# Learned estimates of DFT results for known or invented materials

formula & space group & method & remark & result \\
\hline
Pt$_{3}$Sn(111) on AlF$_{3}$(10$\bar{1}$0) (rhombohedral trifluoride type) & - & ML-r2SCAN+rVV10 & this method failed a lab check & work of separation 0.23 J/m² \\
CuNiAsO$_{4}$ & Cmcm & ML-r2SCAN+U+rVV10 & - & mean electron effective mass 0.39 m_e \\
LiGaSnS$_{4}$ (310) & I$\bar{4}$ & ML-r2SCAN+rVV10 & - & ionization energy 6.23 eV \\
tetragonal AgAuF$_{4}$(112) on orthorhombic Ag$_{2}$BaSnS$_{4}$(001) & - & ML-r2SCAN+rVV10 with HSE06 band edges & - & valence offset (film less substrate) -1.80 eV \\